Estimated by a model fitted to DFT

Calculations on cubic La(100) on monoclinic Ba2TiO4(001) with ML-r2SCAN+rVV10 (remark: this method failed a lab check: work of separation) yield a W_sep of 1.09 J m⁻².
With ML-r2SCAN+rVV10, we obtain for Pnma MoO3(100) on I-42d ZnGeP2(100) a W_sep of 0.72 J m⁻².
Calculations on tetragonal Bi2OS2(001) on cubic Ge(110) with ML-r2SCAN+rVV10 yield a W_sep of 0.49 J m⁻².
With ML-r2SCAN+rVV10, we obtain for tetragonal Zr2Si(001) on rhombohedral KHoS2(0001) (remark: this method failed a lab check: work of separation) a W_sep of 0.38 J m⁻².
With ML-r2SCAN+rVV10, we obtain for W(110) on VB(101) (remark: this method has passed no lab check, and failed one on pairs that react) a W_sep of 4.97 J m⁻².
Calculations on cubic Au(110) on tetragonal Ti5Te4(100) with ML-r2SCAN+rVV10 yield a W_sep of 1.12 J m⁻².
Calculations on cubic Ni3Ge(100) on trigonal La2O2Se(0001) with ML-r2SCAN+rVV10 (remark: this method failed a lab check: work of separation) yield a W_sep of 1.75 J m⁻².
With ML-r2SCAN+rVV10, we obtain for trigonal ZrTe2(0001) on cubic ZnS(110) (remark: this method failed a lab check: work of separation) a W_sep of 0.21 J m⁻².
Calculations on cubic LaMg(110) on monoclinic NdS2(100) with ML-r2SCAN+rVV10 (remark: this method failed a lab check: work of separation) yield a W_sep of 1.56 J m⁻².
With ML-r2SCAN+rVV10, we obtain for P63/mmc Ru2B3(10-10) on Fm-3m Co(111) a W_sep of 4.62 J m⁻².
Calculations on Rh(001) on ZrO2(110) (polar orthorhombic hafnia structure) with ML-r2SCAN+rVV10 (remark: this method failed a lab check: a work of adhesion's change between two substrates) yield a W_sep of 1.82 J m⁻².
Calculations on Fm-3m DyH2(111) on I4/mmm In(101) with ML-r2SCAN+rVV10 yield a W_sep of 1.41 J m⁻².
With ML-r2SCAN+rVV10, we obtain for hexagonal PtSn(10-11) on triclinic Fe3Al2Si3(001) (remark: this method failed a lab check: work of separation) a W_sep of 3.42 J m⁻².
With ML-r2SCAN+rVV10, we obtain for cubic Nb(110) on tetragonal Ba3In2O6(001) (remark: this method failed a lab check: work of separation) a W_sep of 1.65 J m⁻².
With ML-r2SCAN+rVV10, we obtain for P6/mmm TiB2(10-11) on Fm-3m PmPo(100) a W_sep of 1.69 J m⁻².
With ML-r2SCAN+rVV10, we obtain for hexagonal NbB2(0001) on hexagonal Ho(10-11) a W_sep of 4.22 J m⁻².
Calculations on tetragonal NbAs(103) on tetragonal BaSrTi2O6(100) [perovskite (110)] with ML-r2SCAN+rVV10 (remark: this method failed a lab check: work of separation) yield a W_sep of 1.01 J m⁻².
Calculations on monoclinic Pt3Si(11-1) on hexagonal Nb2GaC(0001) with ML-r2SCAN+rVV10 yield a W_sep of 5.35 J m⁻².
With ML-r2SCAN+rVV10, we obtain for tetragonal TbAsO4(100) on orthorhombic K2S3(110) a W_sep of 0.59 J m⁻².
With ML-r2SCAN+rVV10, we obtain for tetragonal MgGeAs2(110) on cubic Ge(100) a W_sep of 1.08 J m⁻².
Calculations on P63/m Nb3S4(10-10) on R-3c LaCuO3(11-20) with ML-r2SCAN+rVV10 yield a W_sep of 2.62 J m⁻².
With ML-r2SCAN+rVV10, we obtain for cubic La2O3(110) on tetragonal AlGaAs2(112) [zincblende (110)] a W_sep of 1.61 J m⁻².
With ML-r2SCAN+rVV10, we obtain for Pm-3m MgAg(110) on P31c Si3N4(10-10) (remark: this method failed a lab check: work of separation) a W_sep of 2.17 J m⁻².
Calculations on cubic InSb(111)A on cubic Rb2S(111) with ML-r2SCAN+rVV10 yield a W_sep of 0.4 J m⁻².
With ML-r2SCAN+rVV10, we obtain for Au(001) on PdCoO2(01−12) (delafossite structure) (remark: this method has passed no lab check, and failed one on pairs that react) a W_sep of 1.56 J m⁻².
With ML-r2SCAN+rVV10, we obtain for hexagonal AlB2(10-11) on cubic TaN(100) a W_sep of 2.33 J m⁻².
Calculations on rhombohedral La4Ti3O12(0001) on tetragonal ZnF2(101) with ML-r2SCAN+rVV10 yield a W_sep of 0.79 J m⁻².
With ML-r2SCAN+rVV10, we obtain for Fm-3m Pb(111) on P63/mmc LaSeF(0001) (remark: this method failed a lab check: work of separation) a W_sep of 0.5 J m⁻².
With ML-r2SCAN+rVV10, we obtain for trigonal La2O2Se(0001) on monoclinic As2Te3(001) a W_sep of 0.45 J m⁻².
Calculations on cubic LaPt2(110) on tetragonal TaO2(100) with ML-r2SCAN+rVV10 yield a W_sep of 1.81 J m⁻².
Calculations on P4/mmm MnPt(110) on Fm-3m Rb2PtCl6(111) with ML-r2SCAN+rVV10 (remark: this method failed a lab check: work of separation) yield a W_sep of 0.97 J m⁻².
With ML-r2SCAN+rVV10, we obtain for tetragonal TiAl(110) on cubic ZnGa2O4(110) (remark: this method failed a lab check: work of separation) a W_sep of 1.93 J m⁻².